Estimated by a model fitted to DFT

rock-salt MgO, nearest-neighbor pair of a Br_O substitution and an Ag atom occupying a Mg site
functional: estimated HSE06
remark: shallow levels aren't counted
E_C − ε(+1/0): 4.64 eV

hexagonal La2O3, C on O's site next to Hf on La's site
functional: ML-estimated HSE06
remark: shallow levels aren't counted
E_C − ε(+5/+3): 2.54 eV